{"formula": "largely disordered CrHf on a-HfO2", "xc": "ML-DFT-r2SCAN", "remark": "a learned potential made the glass", "unrelaxed Wad [J m-2]": 4.16}
{"formula": "BaAlSnH", "sg": "P3m1", "case": "at 300 K", "xc": "ML-DFT-r2SCAN", "kL (no isotope scattering) [W/(m K)]": 8.1}
{"formula": "cubic TiCoNiO", "sg": "F-43m, #216", "xc": "ML-DFT-r2SCAN", "plasma frequency [eV]": 2.53}
{"formula": "Pt(001) on BaO-ended BaZrO3(001) (cubic perovskite structure)", "xc": "ML-r2SCAN+rVV10 with HSE06 band edges", "n-type Schottky barrier [eV]": 2.09}
{"formula": "hexagonal Ge3Cu2AuIn3", "sg": "P-62m, #189", "xc": "ML-DFT-r2SCAN", "modulus of rigidity (G) [GPa]": 18.2}
{"formula": "MoCu63", "sg": "Fm-3m", "xc": "ML-DFT-r2SCAN", "ΔEf [eV atom⁻¹]": 0.05}
{"formula": "BaCu4S3(011) (Cmcm)/Bi2TeO6(010) (Cmce) heterojunction", "xc": "ML-r2SCAN+rVV10 with HSE06 band edges", "hole barrier from BaCu4S3 into Bi2TeO6 [eV]": 2.35}
{"formula": "monoclinic BeZn3SiSb2N2", "sg": "C2, #5", "case": "Ga dopant on a Zn site (GaZn)", "xc": "ML-r2SCAN with HSE06 band edges", "remark": "further charges may be stable", "E(1+/0) - E_VBM [eV]": 0.72}
{"formula": "amorphous In9Ga8Ge20Te63", "xc": "ML-r2SCAN+rVV10", "remark": "a learned potential made the glass", "ΔE_form [eV atom⁻¹]": -0.09}
{"formula": "trigonal KLa2CuO4", "sg": "P-3m1, #164", "case": "(10-12) surface, from the bulk band edges", "xc": "ML-r2SCAN+U", "ionization potential (IP) [eV]": 3.98}
{"formula": "amorphous As12Ta61S27", "xc": "ML-r2SCAN+rVV10", "remark": "a learned potential made the glass", "ΔE_form [eV atom⁻¹]": -0.51}
{"formula": "AgMg2InSe4", "sg": "I-42m", "case": "Y on Se's site", "xc": "ML-DFT-HSE06", "remark": "further charges may be stable", "E(1+/0) - E_VBM [eV]": 1.66}
{"formula": "Zr6FeAl2 in contact with boron arsenide (001)", "xc": "ML-DFT-r2SCAN", "interface energy E_int [J m-2]": 0.03}
{"formula": "Ba2LaSbO6", "sg": "R-3", "xc": "ML-r2SCAN+U and HSE06", "high-frequency dielectric constant": 3.81}
{"formula": "In0.9375Ga0.0625As/AlAs on InAs(001)", "xc": "ML-HSE06 + SOC", "remark": "this method failed a lab check", "hole barrier from In0.9375Ga0.0625As into AlAs [eV]": 0.20}
{"formula": "Pt(001) on Ta-ended TaN(0001) (ε-TaN structure)", "xc": "ML-r2SCAN+rVV10", "remark": "this method failed a lab check", "work of separation [J m-2]": 6.50}